Within ML-r2SCAN, the (221) face of AgPt2As in Fm-3m, No. 225 is found to have an electron work function of 4.8 eV.